Surrogate-model predictions

surrogate DFT-HSE06 gives Se(O)-Cl(O) in rutile GeO2 a binding energy (positive if they attract) (Fermi level at the conduction band's bottom) of 0.2 eV.

surrogate DFT-HSE06 gives Sn(C)-Se(C) in diamond (C) a binding energy (positive if they attract) (between neutral defects) of -0.98 eV.

estimated DFT-HSE06 gives Re(Si)-P(Si) in hafnon (HfO4Si) a binding energy (positive if they attract) (P_Si(-1) + Re_Si(-1) → P_Si–Re_Si(-2)) of 0.65 eV.

estimated DFT-HSE06 gives Sc(Si)-In(Si) in 4H-CSi (P63mc) a binding energy (positive if they attract) (between neutral defects) of 0.17 eV.

ML-estimated DFT-HSE06 predicts that W on Hf's site next to interstitial Li in monoclinic HfO2 (P21/c) has a binding energy (positive if they attract) (between neutral defects) of 1.06 eV.

ML-predicted DFT-HSE06 gives Sc(Si)-B(Si) in β-N4Si3 (P63/m) a binding energy (positive if they attract) (B_Si(-1) + Sc_Si(-1) → B_Si–Sc_Si(-2)) of -0.42 eV.

estimated DFT-HSE06 gives F(O)-B(In) in bixbyite In2O3 a binding energy (positive if they attract) (between neutral defects) of 0.62 eV.

surrogate DFT-HSE06 gives Hf(Al)-Be(Al) in alpha-Al2O3 a binding energy (positive if they attract) (Be_Al(-1) + Hf_Al(-1) → Be_Al–Hf_Al(-2)) of 0.08 eV.